Machine-learning estimates for real and hypothetical materials (not first-principles results)

formula; space group; functional; bulk modulus [GPa]
monoclinic Sc5Sn2Te2; Cm, monoclinic; ML-r2SCAN+rVV10; 69